Machine-learning estimates for known or invented materials:

We ran ML-HSE06+SOC on In0.25Ga0.75As/In0.375Al0.5625Ga0.0625As on In0.375Al0.625As(001) (remark: this method failed a lab check) and found that its hole barrier from the first layer into the second is 0.3 eV.